Estimates from a network trained on simulations for real and hypothetical materials (not simulated directly).

SrLa2Zn in P4mm, (111) surface by ML-DFT (r2SCAN) → adsorption energy of H by r2SCAN -0.86 eV
(100)-oriented Zn2SmP2 surface in P4/nmm by ML-RPBE → adsorption energy of H by RPBE -0.24 eV